ML-r2SCAN and HSE06 predicts that monoclinic Yb2Ge2O7 (C2/m, monoclinic) has an electronic contribution to the polarizability of 15.3 Å³ per formula unit.